{"compound": "orthorhombic SnGaIrCa", "space_group": "Amm2", "system": "(010) facet", "method": "an ML model of the study of adsorption in HSE06 (starting from r²SCAN+rVV10's structures)", "energy of oxygen adsorption with the Heyd–Scuseria–Ernzerhof (HSE06) functional [eV]": -0.93}
{"compound": "Zn2Cu2B4TeSe7", "space_group": "Cmcm", "system": "(150) surface", "method": "an ML model of the study of adsorption in HSE06 (starting from r²SCAN+rVV10's structures)", "energy of sulfur adsorption with the Heyd–Scuseria–Ernzerhof (HSE06) functional [eV]": -0.04}
{"compound": "orthorhombic PdGaSi2", "space_group": "Cmcm", "system": "(010) facet", "method": "an ML model of the study of adsorption in HSE06+D4 (starting from r²SCAN's structures)", "E_ads of NH3 (HSE06+D4) [eV]": -0.92}
{"compound": "Pd2Se3", "space_group": "R-3m", "system": "(0001) surface", "method": "ML-RPBE", "RPBE adsorption energy of H [eV]": 0.44}
{"compound": "Sc3CoSiSn2", "space_group": "P21/m", "system": "(100) surface", "method": "ML-r2SCAN", "H adsorption energy (r2SCAN) [eV]": -0.55}
{"compound": "monoclinic Ag3Ge2Se2S", "space_group": "P21/c", "system": "(101) facet", "method": "an ML model of the study of adsorption in HSE06 (starting from r²SCAN's structures)", "E_ads of OH (HSE06) [eV]": 0.50}
{"compound": "orthorhombic Fe6HoGe6", "space_group": "Cmcm", "system": "(111) facet", "method": "ML-r2SCAN", "Cl adsorption energy (r2SCAN) [eV]": -1.75}
{"compound": "tetragonal FeNbN", "space_group": "P4/nmm", "system": "(001) facet", "method": "ML-RPBE", "DFT-RPBE OH adsorption energy [eV]": -0.52}
{"compound": "cubic Rh4Ru3Ir3Ga2Zn22", "space_group": "Fm-3m", "system": "(111) facet", "method": "ML-RPBE", "RPBE adsorption energy of H [eV]": -0.48}
{"compound": "rhombohedral Al7Ta4Zr2", "space_group": "R-3m", "system": "(01-15) facet", "method": "ML-RPBE", "DFT-RPBE CO adsorption energy [eV]": -2.13}
{"compound": "La2ON", "space_group": "P4/mmm", "system": "(001) surface", "method": "an ML model of the study of adsorption in HSE06 (starting from r²SCAN's structures)", "energy of hydrogen adsorption with the Heyd–Scuseria–Ernzerhof (HSE06) functional [eV]": -0.50}
{"compound": "monoclinic Ga2CuY2", "space_group": "C2/m", "system": "(101) facet", "method": "an ML model of the study of adsorption in HSE06+D4 (starting from r²SCAN's structures)", "ΔE_ads of O (HSE06-D4) [eV]": -2.42}
{"compound": "rhombohedral BiSb3", "space_group": "R-3m", "system": "(02-21) facet", "method": "ML-RPBE", "DFT-RPBE HCOO adsorption energy [eV]": -0.36}
{"compound": "tetragonal Ba8As5S", "space_group": "I-4", "system": "(100) facet", "method": "ML-RPBE", "RPBE adsorption energy of H [eV]": 0.04}
{"compound": "monoclinic OsSbTe", "space_group": "P21/c", "system": "(010) facet", "method": "an ML model of the study of adsorption in HSE06+D4 (starting from r²SCAN+rVV10's structures)", "E_ads of CO (HSE06+D4) [eV]": -2.36}
{"compound": "tetragonal CrPd5Mg", "space_group": "P4/mmm", "system": "(001) facet", "method": "an ML model of the study of adsorption in HSE06 (starting from r²SCAN's structures)", "E_ads of CH3 (HSE06) [eV]": 0.72}
{"compound": "orthorhombic Co2FeB", "space_group": "Pnma", "system": "(110) facet", "method": "ML-RPBE", "DFT-RPBE CO adsorption energy [eV]": -1.54}
{"compound": "hexagonal Sc2GeN", "space_group": "P63/mmc", "system": "(10-10) facet", "method": "ML-RPBE", "RPBE adsorption energy of H [eV]": -0.02}
{"compound": "monoclinic Ag7Fe24Sc", "space_group": "Cm", "system": "(001) facet", "method": "ML-BEEF-vdW, on RPBE's structures", "BEEF-vdW oxygen adsorption energy E_ads [eV]": 0.24}
{"compound": "W2Si", "space_group": "I4/mcm", "system": "(101) surface", "method": "ML-RPBE", "DFT-RPBE CH3 adsorption energy [eV]": 0.08}
{"compound": "MnCo3Ge", "space_group": "R3m", "system": "(10-14) surface", "method": "an ML model of the study of adsorption in HSE06 (starting from r²SCAN's structures)", "E_ads of OH (HSE06) [eV]": -0.59}
{"compound": "PdSn", "space_group": "P6/mmm", "system": "(0001) surface", "method": "an ML model of the study of adsorption in HSE06+D4 (starting from r²SCAN's structures)", "E_ads of OH (HSE06+D4) [eV]": -0.01}
{"compound": "orthorhombic AgGa2Mo3", "space_group": "Pmmm", "system": "(010) facet", "method": "an ML model of the study of adsorption in HSE06 (starting from r²SCAN's structures)", "energy of hydrogen adsorption with the Heyd–Scuseria–Ernzerhof (HSE06) functional [eV]": -0.31}
{"compound": "CrMnFe2", "space_group": "P-3m1", "system": "(11-20) surface", "method": "ML-RPBE", "RPBE adsorption energy of O [eV]": -1.33}